Estimated by a model fitted to DFT

P on Hf's site next to W on Hf's site in monoclinic HfO2 was studied in ML-estimated HSE06, where its binding energy (positive if they attract) (P_Hf(+1) + W_Hf(+1) → P_Hf–W_Hf(+2)) equals 0.31 eV.

P on Si's site next to a vacancy of C in 4H-SiC was studied in ML-HSE06, where its binding energy (positive if they attract) (P_Si(+1) + v_C(+2) → P_Si–v_C(+3)) equals -0.62 eV.